Estimates for ideal, clean interfaces

At the surrogate r2SCAN+rVV10 level, hexagonal NbB2(0001) deposited on rhombohedral Ti5Al2C3(0001) shows an interfacial work of separation of 7.45 J/m2. According to surrogate r2SCAN+rVV10, P4/mbm Ta3B2(111) on Cmcm TaB(010) has an interfacial work of separation of 5.65 J/m2. At the surrogate r2SCAN+rVV10 level, rhombohedral NiS(11-20) deposited on orthorhombic BaTiO3(100) (remark: this method failed a lab check: work of separation) shows an interfacial work of separation of 0.8 J/m2. According to surrogate r2SCAN+rVV10, C40 NbGe2(10-10) deposited on rhombohedral AlF3(11-20) (remark: this method failed a lab check: work of separation) has an interfacial work of separation of 0.92 J/m2. According to surrogate r2SCAN+rVV10, C2/m Ni3Sn4(20-1) on P4/nmm AgLaOS(001) (remark: this method failed a lab check: work of separation) has an interfacial work of separation of 1.55 J/m2. At the surrogate r2SCAN+rVV10 level, monoclinic CuAl(10-1) deposited on tetragonal Hf2Si(101) shows an interfacial work of separation of 3.4 J/m2. At the surrogate r2SCAN+rVV10 level, B2 HoRh(111) deposited on orthorhombic PbO(100) (remark: this method failed a lab check: work of separation) shows an interfacial work of separation of 1.18 J/m2. According to surrogate r2SCAN+rVV10, rhombohedral CuAlO2(01-12) deposited on rock-salt NaI(100) has an interfacial work of separation of 0.37 J/m2.